Estimated by a model fitted to DFT

monoclinic HfO2, nitrogen–vacancy defect pair (N(O)–v(Hf)); estimated HSE06 (remark: shallow levels aren't counted); (3-/2-) level relative to the valence band maximum: 3.12 eV
wurtzite AlN, chlorine–phosphorus defect pair (Cl(N)–P(N)); surrogate HSE06; binding energy of the complex for Cl(N)•• + P(N)• → (Cl(N)-P(N))••• (positive if bound): -0.74 eV
SiC (P63mc), Cu migration by the vacancy mechanism, 4H, on Si's site, paired with a vacancy of Si, charge +2; surrogate HSE06; migration barrier: 4.55 eV
α-Al2O3 (R-3c), indium–molybdenum defect pair (In(Al)–Mo(Al)); ML-predicted HSE06 (remark: shallow levels aren't counted); (+/2+) level relative to the valence band maximum: 2.65 eV
cubic GaSb, iodine–chromium defect pair (I(Sb)–Cr(i)); ML-predicted HSE06; binding energy of the complex for neutral defects (positive if bound): 0.58 eV
ZrO2 (P42/nmc), Ti migration by the interstitial mechanism, tetragonal, charge +4; ML-HSE06; migration barrier: 2.15 eV
2H-WSe2 (P63/mmc), Mg on W's site next to Mg on W's site; ML-HSE06 (remark: shallow levels aren't counted); (3-/2-) level relative to the valence band maximum: 1.13 eV
LiTaO3 (R3c), Sb migration by the interstitial mechanism, rhombohedral, charge +5; surrogate r2SCAN; migration barrier: 3.47 eV